Approximate values from a learned model for known or invented materials (not calculations).

Calculations on C20H30Se in C2 with ML-r²SCAN+rVV10 yield a shear modulus G of 4.51 GPa.